Estimates, from a fitted model

For each compound: ML-estimated average volume per atom [Å³/atom]; ML-estimated Debye characteristic temperature [kelvin]
Ce3CoDyS7, 22.1 280
NaNdO7V2, 14.09 370
Ge2Rh, 15.90 340
Cl8H2Hg3ORb2, 24.9 130
CeCoSn, 21.6 260
Nd2BaCaO5, 16.18 380
As2AuCoH5NO9, 11.24 280
BiCeIr, 24.4 190